* Ba$_2$Cu$_3$Zn (Cm): ML-r²SCAN reflectivity (633 nm) 60.3 %
* Hf3PtIr2CaAl2 (Amm2): ML-r²SCAN reflectivity (633 nm) 49.6 %
* K$_4$La$_3$YAs$_8$Ru$_8$ (P$\bar{3}$m1): ML-r²SCAN reflectivity (633 nm) 41.9 %
* La$_2$IrCo$_3$In$_4$ (P$\bar{4}$m2): ML-r²SCAN reflectivity (633 nm) 55.6 %
* Sc$_6$Ga$_3$Hg$_2$Pt$_3$S$_5$ (P$\bar{3}$m1): ML-r²SCAN reflectivity (633 nm) 42.1 %
* InLi$_4$Zn$_3$ (Pmma): ML-r²SCAN reflectivity (633 nm) 58.9 %
* Pt$_2$Ga$_8$Sn (Cmmm): ML-r²SCAN reflectivity (633 nm) 68.6 %
* MnTiN$_2$ (P4/mmm): ML-r²SCAN reflectivity (633 nm) 40.0 %
* WPt6Ag (P4/mmm): ML-r²SCAN reflectivity (633 nm) 68.1 %
* Yb$_2$NiIr (Fmmm): ML-r²SCAN reflectivity (633 nm) 57.7 %
* YAg$_4$Cd$_8$ (Pmma): ML-r²SCAN+rVV10 reflectivity (633 nm) 70.6 %
* Mg5Ni2Al4 (C2/m): ML-r²SCAN reflectivity (633 nm) 66.8 %
* Mg6Pd (Cmcm): ML-r²SCAN reflectivity (633 nm) 83.7 %
* Y$_7$MgAl$_3$Zn (R$\bar{3}$m): ML-r²SCAN reflectivity (633 nm) 54.0 %
* MgNi$_2$Ag (Fm$\bar{3}$m): ML-r²SCAN reflectivity (633 nm) 60.1 %
* Ca$_6$ZnGaNi$_{11}$Te$_6$ (P6$_3$mc): ML-r²SCAN reflectivity (633 nm) 44.6 %
* Mn2GeGa (Fm-3m): ML-r²SCAN reflectivity (633 nm) 52.5 %
* Ac4CuGa3 (I-43m): ML-r²SCAN reflectivity (633 nm) 59.7 %
* Mg$_3$Pd$_2$Ru (P4/mmm): ML-r²SCAN reflectivity (633 nm) 64.1 %
* LaFe4Ga6 (P-6m2): ML-r²SCAN reflectivity (633 nm) 57.8 %
* Sc$_2$As$_3$ (Immm): ML-r²SCAN reflectivity (633 nm) 46.1 %
* Mn7Co5Ni2Ge2 (I-43m): ML-r²SCAN reflectivity (633 nm) 52.0 %
* Mg2NiIr3Si4 (P-4m2): ML-r²SCAN reflectivity (633 nm) 61.2 %
* Sc$_2$RuZn$_3$ (P6$_3$/mmc): ML-r²SCAN reflectivity (633 nm) 56.2 %